All results below come from a machine-learned surrogate that estimates what the named method would give; none is a calculation or measurement. Some random noise has been added.

Surrogate r2SCAN puts the interfacial work of separation for an interface holding 11.6 atoms/nm² of Cr between TiN(001) and pseudobrookite-type Ta3N5(110) (remark: not checked against measurements) at 2.4 J/m2.
In surrogate r2SCAN+rVV10, the work of separation (relaxed separated slabs minus the joined interface, per unit area, with the impurity on its preferred side) associated with Cr(110)/CrB-type YSi(111) with 9.0 Cl atoms per square nanometre between film and substrate (remark: this method has passed no lab check, and failed one on pairs that react) is about 0.8 J/m2.
In surrogate r2SCAN, the relaxed interfacial work of separation associated with a film of Cu(111) on CrB-type VB(101) with 8.9 atoms/nm² of C at the interface (remark: not checked against measurements) is 2.27 J/m2.
Based on surrogate r2SCAN, the relaxed interfacial work of separation for Mo(110) on Co-ended CoSi(111) (FeSi structure) with C at 7.0 atoms per nm² between them (remark: not checked against measurements) is estimated at about 2.8 J/m².
In surrogate r2SCAN+rVV10, the relaxed interfacial work of separation associated with the Sc(0001)/bixbyite-type In2O3(110) stack with an amount of S equivalent to 1.13 ML between the layers (remark: this method failed a lab check: a work of adhesion's change between two substrates) is 4.69 J/m2.
